A fitted model's guesses for real and hypothetical materials

cadmium thiogermanate (Cd₄GeS₆) [Cc] was studied in ML-HSE06, where its estimated band gap Eg equals 2.4 eV.
Within ML-G0W0 with spin-orbit coupling, Sr2CdBiSb [P21/c] is found to have an estimated band gap Eg of 0.7 eV.
Within ML-HSE06, ZnAl₃O₅ [P2₁/c] is found to have an estimated band gap Eg of 1.2 eV.
Within ML-HSE06+D3, GaSbO3 [R-3] is found to have an estimated band gap Eg of 4.1 eV.
Na₂ScPuS₄ [P2/m] was studied in ML-HSE06, where its estimated band gap Eg equals 2.1 eV.
AcGeTe3 [R-3] was studied in ML-HSE06, where its estimated band gap Eg equals 1.6 eV.
Within ML-HSE06, lutetium borate (LuBO₃) [R3̄c] is found to have an estimated band gap Eg of 6.9 eV.
TlAtCl₂ [R3̄m] was studied in ML-HSE06, where its estimated band gap Eg equals 2.4 eV.
ScNbS₄ [Pnc2] was studied in ML-HSE06, where its estimated band gap Eg equals 1.2 eV.
Within ML-HSE06, K2CeBr4Cl2 [C2/m] is found to have an estimated band gap Eg of 2.6 eV.
Within ML-HSE06, CaCd2ZnS4 [Pc] is found to have an estimated band gap Eg of 3.0 eV.
Na₂MgTiZrN₄ [P2₁/m] was studied in ML-HSE06, where its estimated band gap Eg equals 2.3 eV.
Within ML-HSE06, Nb₃Sn₂Sb₈Au₃ [R3̄m] is found to have an estimated band gap Eg of 0.0 eV.
TlLa₅S₈ [P4̄] was studied in ML-HSE06, where its estimated band gap Eg equals 2.0 eV.
Within ML-HSE06, Ar₃NiAg₂₄Te₃₂P₇ [P1̄] is found to have an estimated band gap Eg of 0.0 eV.
Within ML-HSE06, InGaSbN [Pna2₁] is found to have an estimated band gap Eg of 0.3 eV.
Within ML-HSE06, MnFe₃(AlO₄)₄ [Pm] is found to have an estimated band gap Eg of 1.5 eV.
Within ML-HSE06, Ca₂ZrTeO₆ [P2₁/c] is found to have an estimated band gap Eg of 3.4 eV.
ScAl₂SnSe₄ [P3̄m1] was studied in ML-GW (G0W0@r2SCAN), where its estimated band gap Eg equals 1.1 eV.
CdOsO₃ [R3c] was studied in ML-DD-r2SCANH with spin-orbit coupling, where its estimated band gap Eg equals 0.9 eV.
Within ML-HSE06, AgAl3Ge3 [R-3] is found to have an estimated band gap Eg of 0.0 eV.
BGGS (BaGa₂GeS₆) [P1] was studied in ML-HSE06, where its estimated band gap Eg equals 3.7 eV.
Within ML-HSE06, C₁₁H₂₀N₂O [P2₁] is found to have an estimated band gap Eg of 5.9 eV.
Within ML-HSE06, Cs6K2TiNb3Ag8Te16 [C222] is found to have an estimated band gap Eg of 0.5 eV.
Within ML-HSE06, K₃Ce₂US₆ [I4/m] is found to have an estimated band gap Eg of 1.5 eV.
Within ML-HSE06, PdHIO₆ [P312] is found to have an estimated band gap Eg of 2.9 eV.
Within ML-HSE06, K₁₀PbHf₃Mo₁₂O₄₈ [R3̄] is found to have an estimated band gap Eg of 4.6 eV.
Sr₅Ca₅Se₈SO [P1] was studied in ML-HSE06, where its estimated band gap Eg equals 3.3 eV.
Zr₁₅TcTe₃₂ [Cm] was studied in ML-HSE06, where its estimated band gap Eg equals 0.0 eV.
CuSnRhF₆ [P4₂nm] was studied in ML-HSE06, where its estimated band gap Eg equals 1.3 eV.
AgCeSeTe [R3m] was studied in ML-HSE06, where its estimated band gap Eg equals 2.5 eV.
Within an ML model of an optimally tuned hybrid with spin-orbit coupling, sodium antimony disulfide (NaSbS₂) [R3̄m] is found to have an estimated band gap Eg of 1.4 eV.